A fitted model's guesses for possibly hypothetical materials (not calculations):

monoclinic Ca3Ge2Zn2 (C2/m, No. 12) by ML-r2SCAN → states at Fermi level with spin-orbit coupling 0.352 per eV per atom